Output of a DFT surrogate for possibly hypothetical materials:

MgCdSi2As4 in I-4 | ML-r²SCAN (remark: without LO-TO splitting) | highest optical phonon frequency at Γ 394 cm^-1
Lu2Er4Sr3S12 in P321, No. 150 | ML-r²SCAN (remark: without LO-TO splitting) | highest optical phonon frequency at Γ 335 cm^-1
HfLi11Sb5 in Cm, No. 8 | ML-r²SCAN (remark: without LO-TO splitting) | highest optical phonon frequency at Γ 413 cm^-1
Cd2MgTe3 in Cc, No. 9 | ML-r²SCAN+rVV10 (remark: without LO-TO splitting) | highest optical phonon frequency at Γ 252 cm^-1